Surrogate-model predictions for possibly hypothetical materials.

Within ML-r2SCAN+rVV10 with HSE06 band edges, a Fe(110) contact to ML ZrNCl (remark: this method failed a lab check) is found to have a φBn of 0.1 eV. Within ML-r2SCAN+rVV10 with HSE06 band edges, a NiAl(110) contact to ML α-In2Se3 (octahedral In down) (remark: this method failed a lab check) is found to have a φBn of -0.1 eV. a TaN(110) contact to ML ZrS2 was studied in ML-r2SCAN+rVV10 with HSE06 band edges (remark: this method failed a lab check), where its φBn equals 0.4 eV. monolayer WSi2N4 on TiN(100) was studied in ML-r2SCAN+rVV10 with HSE06 band edges (remark: this method failed a lab check), where its φBn equals 0.1 eV. a RuAl(110) contact to ML PdSe2 was studied in ML-r2SCAN+rVV10 with HSE06 band edges (remark: this method failed a lab check), where its φBn equals 1.0 eV. Within ML-r2SCAN+rVV10 with HSE06 band edges, monolayer WSSe (Se side down) on Rh(110) (remark: this method failed a lab check) is found to have a φBn of 1.1 eV. Within ML-r2SCAN+rVV10 with HSE06 band edges, a TaC(100) contact to ML PtSe2 (remark: this method failed a lab check) is found to have a φBn of 0.6 eV. a VN(100) contact to ML PdS2 was studied in ML-r2SCAN+rVV10 with HSE06 band edges (remark: this method failed a lab check), where its φBn equals 0.4 eV. monolayer GeSe on NiSi2(111) was studied in ML-r2SCAN+rVV10 with HSE06 band edges (remark: this method failed a lab check), where its φBn equals 1.0 eV. a NiTe2 contact to ML Bi2Se3 was studied in ML-r2SCAN+rVV10 with HSE06 band edges (remark: this method failed a lab check), where its φBn equals -0.6 eV. Within ML-r2SCAN+rVV10 with HSE06 band edges, monolayer antimonene on Bi(01-12) (remark: this method failed a lab check) is found to have a φBn of 0.7 eV. Within ML-r2SCAN+rVV10 with HSE06 band edges, a Mo(110) contact to ML WSe2 (remark: this method failed a lab check) is found to have a φBn of 0.7 eV.